Estimated by a model fitted to DFT

Within ML-estimated r²SCAN+rVV10, I4/mcm TiSb₂(110)/P4/nmm LaCuOSe(101) (remark: this method failed a lab check: work of separation) is found to have a W_sep of 1.41 J m⁻².

Within ML-estimated r²SCAN+rVV10, Fm-3m ScSb(100)/Fm-3m CoSi₂(110) is found to have a W_sep of 1.81 J m⁻².

Within ML-estimated r²SCAN+rVV10, P6₃/mmc La(0001)/R-3m CaCN₂(01-12) (remark: this method failed a lab check: work of separation) is found to have a W_sep of 0.82 J m⁻².

P4₁32 Nb₃Al₂C(100)/I4/mmm Sr₄P₂O(001) was studied in ML-estimated r²SCAN+rVV10 (remark: this method failed a lab check: work of separation), where its W_sep equals 1.93 J m⁻².

Within ML-estimated r²SCAN+rVV10, I4/mcm TiSb2(110) on Fd-3m Ge(110) (remark: this method failed a lab check: work of separation) is found to have a W_sep of 1.81 J m⁻².

Within ML-estimated r²SCAN+rVV10, P-42₁c Pd₄Se(100)/P6/mmm HfB₂(11-20) is found to have a W_sep of 4.5 J m⁻².

P4₂/mnm IrO₂(101)/Pm-3m LaZn(111) was studied in ML-estimated r²SCAN+rVV10, where its W_sep equals 4.36 J m⁻².

P6₃/mmc Nb₂GaC(0001)/R-3m KLaTe₂(0001) was studied in ML-estimated r²SCAN+rVV10 (remark: this method failed a lab check: work of separation), where its W_sep equals 0.35 J m⁻².

P4/mmm FePt(001)/P6₃mc BeO(10-10) was studied in ML-estimated r²SCAN+rVV10 (remark: this method failed a lab check: work of separation), where its W_sep equals 1.32 J m⁻².

Within ML-estimated r²SCAN+rVV10, Fm-3m Rh₂P(111)/R-3m YOF(0001) (remark: this method failed a lab check: work of separation) is found to have a W_sep of 0.55 J m⁻².

Fm-3m LaS(100)/Pna2₁ CdP₂(100) was studied in ML-estimated r²SCAN+rVV10 (remark: this method failed a lab check: work of separation), where its W_sep equals 0.81 J m⁻².

P6/mmm TaB₂(10-11)/Pm-3m VTc(111) was studied in ML-estimated r²SCAN+rVV10, where its W_sep equals 3.94 J m⁻².

Within ML-estimated r²SCAN+rVV10, F-43m SiC(111)A/R-3 MgPSe₃(0001) is found to have a W_sep of 1.56 J m⁻².

Within ML-estimated r²SCAN+rVV10, Fd-3m LiZn(110)/Cmcm CaAg(111) is found to have a W_sep of 1.45 J m⁻².

Fd-3m SrPd₂(111)/Fd-3m MgCu₂(111) was studied in ML-estimated r²SCAN+rVV10, where its W_sep equals 2.17 J m⁻².

Fd-3m MgSc2S4(100) on Fm-3m KF(100) was studied in ML-estimated r²SCAN+rVV10, where its W_sep equals 0.36 J m⁻².